Rough figures, taken from calculations and perturbed at random

Task: estimate the approximate HSE06 result for a pair made of interstitial hydrogen and a hafnium vacancy in Hf1 O4 Zr1 [Pc] (atomically ordered alloy) (remark: v_Hf can rearrange into a lower defect).
Answer: binding energy (positive if they attract) (v_Hf(-4) + H_i(+1) → v_Hf–H_i(-3)) 1.91 eV